Properties predicted by machine learning:

ML-DFT-r2SCAN run on AlNd3O6 [R-3] finished: G = 54 GPa
ML-DFT-r2SCAN run on MgY deposited on aluminum antimonide (001) finished: interface energy E_int = -0.91 J/m²
ML-r²SCAN+rVV10 run on tungsten (111) [Pm-3n]/disilicon dinitride oxide (110) [Cmc21] interface (remark: this method failed a lab check) finished: work of separation = 3.14 J/m²
ML-r²SCAN+rVV10 run on amorphous Si59Al35P6 oxide (remark: a learned potential made the glass) finished: energy of formation from the elements = -2.98 eV per atom
ML-r²SCAN+rVV10 with HSE06 band edges run on silver (100)–1L MoSi2N4 interface (remark: this method failed a lab check) finished: n-type Schottky barrier height = 0.09 eV
ML-r²SCAN+rVV10 with HSE06 band edges run on P63/mmc Nd(0001) on P-3m1 SrZn2P2(0001) (remark: this method failed a lab check; 4f levels left out) finished: n-type Schottky barrier height = 0.58 eV
ML-r²SCAN+rVV10 with HSE06 band edges run on monolayer MoS2 on CoSi2(110) (remark: this method failed a lab check) finished: n-type Schottky barrier height = 0.58 eV
ML-r²SCAN with hybrid band edges run on 4H-SiC/a-Ge0.6Ca0.4O1.6 interface (remark: a learned potential made the glass; this method failed a lab check) finished: barrier height for electrons going from the semiconductor to the insulator = 0.04 eV
ML-HSE06 + spin-orbit coupling run on interface of Ga0.625Al0.375Sb with aluminum antimonide on a (001) ZnTe substrate (remark: this method failed a lab check) finished: barrier height for electrons going from the first layer to the second layer = 0.05 eV
ML-DFT-r2SCAN run on amorphous Bi51Ta49 oxide (remark: a learned potential made the glass) finished: total dielectric constant (electronic + ionic) = 25.6
ML-r²SCAN+rVV10 run on osmium (10-10)–1L phosphorene interface finished: ideal work of separation (unrelaxed) = 5.03 J/m²
ML-r²SCAN+rVV10 run on copper (111) coating on boron arsenide (110) (remark: this method failed a lab check) finished: work of separation = 2.07 J/m²
ML-DFT-HSE06 run on Au4In2Mg4Ca2O15 [P21] finished: predicted VBM–CBM gap = 3.21 eV
ML-r²SCAN+rVV10 run on tin (110) [I41/amd]/nickel diantimonide (101) [Pnnm] interface (remark: this method failed a lab check) finished: work of separation = 1.23 J/m²
ML-RPBE run on GaFeRh2(110) [Fm-3m] finished: Cl adsorption energy (RPBE) = -0.95 eV
ML-DFT (LDA) run on Nb3InS6 [P6322] finished: formation energy = -1.16 eV per atom
ML-r²SCAN with HSE06's shift run on a-(B2O3)0.418(WO3)0.312(SiO2)0.184(ZrO2)0.085 (remark: a learned potential made the glass; this method failed a lab check) finished: predicted Tauc band gap = 4.60 eV
ML-DFT-r2SCAN run on Ac2FeGe3N7 [C2/c] finished: effective mass (holes) = 4.6 m0
ML-r²SCAN with hybrid band edges run on amorphous Hf0.9B0.1O1.95 on monolayer WS2 (remark: a learned potential made the glass; this method failed a lab check) finished: barrier height for electrons going from the semiconductor to the insulator = 1.92 eV
ML-DFT-PBEsol run on AlRuTi2(100) [Pmma] finished: work function Φ = 4.43 eV
ML-r²SCAN+rVV10 with HSE06 band edges run on zinc chromite (100) [Fd-3m]/barium titanate (100) [Amm2] stack finished: barrier height for holes going from the film to the substrate = -0.21 eV
ML-r²SCAN+U run on WISbO6 [P42nm] finished: G = 51 GPa
ML-r²SCAN+rVV10 run on SRO (010) [Pnma]/LaCu2 (0001) [P6/mmm] interface, fit 2 (remark: this method failed a lab check) finished: work of separation = 4.83 J/m²
ML-r²SCAN+rVV10 run on Ni6SbTe2 [I-4m2] finished: formation energy = -0.12 eV per atom
an ML model of a learned potential run on a-Ge9As23Te68 finished: dens. = 5.40 g/cm^3
ML-DFT-r2SCAN run on Sn2NiK2O4 [C2/m] finished: conduction-band effective mass = 0.97 m0
ML-r²SCAN with HSE06 band edges run on Y2Cd7Si7Ag14SeS30 [P-1], S on Cd's site, in the growth that favours it most (remark: further charges may be stable) finished: formation energy with the Fermi level at midgap = 1.22 eV
ML-r²SCAN with HSE06's shift run on a-Ge35As22Te18Se25 (remark: a learned potential made the glass; this method failed a lab check) finished: predicted Tauc band gap = 0.73 eV
ML-DFT-r2SCAN run on InNi2Mg2 [C2/c] finished: plasma frequency ωp = 3.88 eV
ML-DFT-r2SCAN run on Ir2Zr3Si3(100) [Cmcm] finished: surface energy σ = 2.30 J/m²
ML-r²SCAN+rVV10 run on Ag2VF6 [P-1] finished: incompressibility = 43.3 GPa
ML-DFT-r2SCAN run on amorphous Ni60Ti34B6 (remark: a learned potential made the glass) finished: energy of formation from the elements = -0.31 eV per atom